Na$_{2}$ScAs$_{3}$S$_{3}$ (space group P2$_{1}$/c), at 300 K
functional: ML-r²SCAN
κ$_{lat}$ without phonon-isotope scattering: 1.7 W/(m K)

Ba3HgSe4 (space group P21), at 300 K
functional: ML-r²SCAN
κ$_{lat}$ without phonon-isotope scattering: 0.6 W/(m K)

Ir2SnSb4Te (space group Pnnm)
functional: ML-r²SCAN
average lattice thermal conductivity κ$_{L}$ at room temperature without isotope scattering (Boltzmann transport equation, r2SCAN): 9 W/(m K)

PbLaRhTiO$_{6}$ (space group Pc), at 300 K
functional: ML-r²SCAN
κ$_{lat}$ without phonon-isotope scattering: 2.2 W/(m K)

Rb$_{2}$BaNb$_{2}$O$_{7}$ (space group I4/mmm), at 300 K
functional: ML-r²SCAN
κ$_{lat}$ without phonon-isotope scattering: 4 W/(m K)

La$_{4}$Ti$_{9}$Zn$_{6}$O$_{30}$ (space group P$\bar{1}$), at 300 K
functional: ML-r²SCAN
κ$_{lat}$ without phonon-isotope scattering: 2.4 W/(m K)

Tl$_{2}$GeS$_{4}$ (space group P$\bar{1}$), temperature: 300
functional: ML-r²SCAN+rVV10
average lattice thermal conductivity κ$_{L}$ at room temperature without isotope scattering (Boltzmann transport equation, r2SCAN): 0.4 W/(m K)

Ba$_{4}$N$_{2}$S (space group Cmcm), at 300 K
functional: ML-r²SCAN
κ$_{lat}$ without phonon-isotope scattering: 1.0 W/(m K)

Cd$_{4}$O$_{2}$SeS (space group I$\bar{4}$2m), at 300 K
functional: ML-r²SCAN+rVV10
κ$_{lat}$ without phonon-isotope scattering: 4 W/(m K)

Sr2NiN2 (space group I4/mmm), at 300 K
functional: ML-r²SCAN
κ$_{lat}$ without phonon-isotope scattering: 10 W/(m K)

Nd$_{2}$YAl$_{9}$Ga$_{12}$O$_{36}$ (space group P422), at 300 K
functional: ML-r²SCAN
κ$_{lat}$ without phonon-isotope scattering: 9 W/(m K)

Mg2PdO4 (space group P1)
functional: ML-r²SCAN
average lattice thermal conductivity κ$_{L}$ at room temperature without isotope scattering (Boltzmann transport equation, r2SCAN): 17 W/(m K)